{"formula": "P63/mmc Hf2S(0001) on Pmn21 Cu2ZnSiS4(010)", "xc": "ML-r2SCAN+rVV10", "remark": "this method failed a lab check", "W_sep [J/m²]": 2.68}
{"formula": "fluorite CaF2(110) on cubic AgCl(100), lattice match 2", "xc": "ML-r2SCAN+rVV10", "remark": "this method failed a lab check", "W_sep [J/m²]": 0.52}
{"formula": "orthorhombic GeAsSe(001) on cubic Si(110)", "xc": "ML-r2SCAN+rVV10", "remark": "this method failed a lab check", "W_sep [J/m²]": 0.84}
{"formula": "fcc Pt(111) on cubic SnF3(110)", "xc": "ML-r2SCAN+rVV10", "remark": "this method failed a lab check", "W_sep [J/m²]": 0.63}
{"formula": "orthorhombic Ta3N5(001) on fcc Cu(111)", "xc": "ML-r2SCAN+rVV10", "remark": "this method failed a lab check", "W_sep [J/m²]": 1.85}
{"formula": "tetragonal MgF2(100) on tetragonal Ni2B(211)", "xc": "ML-r2SCAN+rVV10", "remark": "this method failed a lab check", "W_sep [J/m²]": 0.70}
{"formula": "hexagonal MoC(10-10) on tetragonal AuI(001)", "xc": "ML-r2SCAN+rVV10", "remark": "this method failed a lab check", "W_sep [J/m²]": 0.26}
{"formula": "cubic CaO(100) on rhombohedral B6As(10-11)", "xc": "ML-r2SCAN+rVV10", "remark": "this method failed a lab check", "W_sep [J/m²]": 0.54}
{"formula": "trigonal Ta2C(0001) on rhombohedral Bi2Te2Se(0001)", "xc": "ML-r2SCAN+rVV10", "remark": "this method failed a lab check", "W_sep [J/m²]": 2.13}
{"formula": "I4/mcm CuAl2(211) on I4/mcm RbN3(100)", "xc": "ML-r2SCAN+rVV10", "remark": "this method failed a lab check", "W_sep [J/m²]": 0.53}
{"formula": "rhombohedral BaTiF6(11-20) on orthorhombic BaNb2O6(021)", "xc": "ML-r2SCAN+rVV10", "remark": "this method failed a lab check", "W_sep [J/m²]": 0.63}
{"formula": "chalcopyrite ZnSnSb2(101) on tetragonal YSi2(001), lattice match 2", "xc": "ML-r2SCAN+rVV10", "remark": "this method failed a lab check", "W_sep [J/m²]": 1.05}
{"formula": "cubic GaN(110) on orthorhombic Si2CN4(100)", "xc": "ML-r2SCAN+rVV10", "remark": "this method failed a lab check", "W_sep [J/m²]": 1.68}
{"formula": "F-43m GaAs(110) on F-43m TaRuSb(110)", "xc": "ML-r2SCAN+rVV10", "remark": "this method failed a lab check", "W_sep [J/m²]": 1.99}
{"formula": "hexagonal Mg(0001) on rhombohedral Sr2NI(10-14), lattice match 2", "xc": "ML-r2SCAN+rVV10", "remark": "this method failed a lab check", "W_sep [J/m²]": 0.56}
{"formula": "orthorhombic MgTe2O5(001) on cubic PbS(100)", "xc": "ML-r2SCAN+rVV10", "remark": "this method failed a lab check", "W_sep [J/m²]": 0.34}
{"formula": "hexagonal Ta2AlC(0001) on tetragonal CuInS2(110)", "xc": "ML-r2SCAN+rVV10", "remark": "this method failed a lab check", "W_sep [J/m²]": 2.99}
{"formula": "orthorhombic Sr2Ta2O7(010) on tetragonal AlGaAs2(100) [zincblende (110)]", "xc": "ML-r2SCAN+rVV10", "remark": "this method failed a lab check", "W_sep [J/m²]": 1.09}
{"formula": "rhombohedral GeSb2Te4(0001) on bcc Cr(100)", "xc": "ML-r2SCAN+rVV10", "remark": "this method failed a lab check", "W_sep [J/m²]": 1.73}
{"formula": "hexagonal Mg(0001) on orthorhombic AlGaN2(100) [wurtzite (11-20)]", "xc": "ML-r2SCAN+rVV10", "remark": "this method failed a lab check", "W_sep [J/m²]": 1.70}
{"formula": "tetragonal BaAu2O4(112) on tetragonal Nb3B2(100)", "xc": "ML-r2SCAN+rVV10", "remark": "this method failed a lab check", "W_sep [J/m²]": 5.63}
{"formula": "orthorhombic GeSe(100) on tetragonal K2HgO2(001), lattice match 2", "xc": "ML-r2SCAN+rVV10", "remark": "this method failed a lab check", "W_sep [J/m²]": 0.24}
{"formula": "rhombohedral YOF(0001) on rhombohedral BaTiO3(11-20), lattice match 2", "xc": "ML-r2SCAN+rVV10", "remark": "this method failed a lab check", "W_sep [J/m²]": 1.11}
{"formula": "tetragonal InGaAs2(100) [zincblende (110)] on tetragonal AlGaAs2(112) [zincblende (110)]", "xc": "ML-r2SCAN+rVV10", "remark": "this method failed a lab check", "W_sep [J/m²]": 1.67}